Rough figures, taken from calculations and perturbed at random

ordered Hf$_{0.5}$Zr$_{0.5}$O$_{2}$ [Pc], Ta–Sr defect pair (Ta$_{Hf}$–Sr$_{Hf}$), an ordered alloy | approximate hybrid DFT (HSE06) (remark: some electrons of Sr_Hf–Ta_Hf(-5) may be the host's own; Sr_Hf–Ta_Hf(-5) may not be converged; some electrons of Ta_Hf(-3) may be the host's own) | binding energy (positive if they attract) (Sr_Hf(-2) + Ta_Hf(-3) → Sr_Hf–Ta_Hf(-5)) -0.9 eV
wurtzite AlN, N–H defect pair (N$_{i}$–H$_{i}$) | approximate hybrid DFT (HSE06) (remark: H_i–N_i(-4) may not be converged) | transition level below conduction band (-2/-4) 0.25 eV
2H-MoS$_{2}$ [P6$_{3}$/mmc], vacancy–P defect pair (v$_{S}$–P$_{S}$) | approximate hybrid DFT (HSE06) | binding energy (positive if they attract) (P_S(-1) + v_S(0) → P_S–v_S(-1)) 0.06 eV
alpha-Al$_{2}$O$_{3}$ [R$\bar{3}$c], Mg–Ge defect pair (Mg$_{Al}$–Ge$_{Al}$) | approximate hybrid DFT (HSE06) | transition level above valence band (0/-2) 5.8 eV
C [Fd$\bar{3}$m], vacancy–vacancy defect pair (v$_{C}$–v$_{C}$) | approximate hybrid DFT (HSE06) | binding energy (positive if they attract) (between neutral defects) 4.19 eV
2H-WSe$_{2}$, H–Re defect pair (H$_{i}$–Re$_{W}$) | approximate hybrid DFT (HSE06) | transition level above valence band (+1/0) 0.71 eV
zircon-type ZrSiO$_{4}$, vacancy–N defect pair (v$_{O}$–N$_{O}$) | approximate hybrid DFT (HSE06) | binding energy (positive if they attract) (N_O(-1) + v_O(0) → N_O–v_O(-1)) 0.18 eV
MgO [Fm$\bar{3}$m], Ti–F defect pair (Ti$_{Mg}$–F$_{O}$) | approximate hybrid DFT (HSE06) | binding energy (positive if they attract) (Fermi level at the conduction band's bottom) 0.17 eV
monoclinic HfO2 [P21/c], Ca on Hf's site next to Lu on Hf's site | approximate hybrid DFT (HSE06) (remark: the host may rearrange around Ca_Hf–Lu_Hf(0); the host may rearrange around Ca_Hf(0)) | binding energy (positive if they attract) (Ca_Hf(0) + Lu_Hf(0) → Ca_Hf–Lu_Hf(0)) 0.54 eV
Cu [Fm-3m], Si migration by the vacancy mechanism, fcc, on Cu's site, paired with a vacancy of Cu | approximate DFT (r2SCAN) | migration barrier (in all three dimensions) 0.92 eV
tetragonal SrTiO$_{3}$, vacancy–Na defect pair (v$_{Sr}$–Na$_{Sr}$) | approximate hybrid DFT (HSE06) (remark: sensitive to the host's soft mode; the perfect host can distort, which the reference lacks) | binding energy (positive if they attract) (Fermi level at the conduction band's bottom) -0.17 eV
beta-Ga$_{2}$O$_{3}$ [C2/m], Si–S defect pair (Si$_{Ga}$–S$_{O}$) | approximate hybrid DFT (HSE06) (remark: S_O–Si_Ga(+7) may not be converged; S_O–Si_Ga(+5) has rearranged away from the named sites; S_O–Si_Ga(+5) may not be converged; the host may rearrange around S_O–Si_Ga(+5); the host may rearrange around S_O–Si_Ga(+7)) | transition level above valence band (+7/+5) 0.92 eV
monoclinic ZrO$_{2}$ [P2$_{1}$/c], La–Ge defect pair (La$_{Zr}$–Ge$_{Zr}$) | approximate hybrid DFT (HSE06) | transition level above valence band (0/-1) 1.3 eV
Si [Fd-3m], H migration by the interstitial mechanism, diamond-cubic, charge +1 | approximate DFT (r2SCAN) | migration barrier (in all three dimensions) 0.31 eV
zinc-blende GaP, vacancy–N defect pair (v$_{Ga}$–N$_{P}$) | approximate hybrid DFT (HSE06) (remark: N_P–v_Ga can rearrange into a lower defect) | transition level above valence band (-2/-3) 1.02 eV
rutile TiO$_{2}$ [P4$_{2}$/mnm], Ga–Al defect pair (Ga$_{Ti}$–Al$_{Ti}$) | approximate hybrid DFT (HSE06) (remark: sensitive to the host's soft mode) | binding energy (positive if they attract) (Al_Ti(+1) + Ga_Ti(-1) → Al_Ti–Ga_Ti(0)) 0.76 eV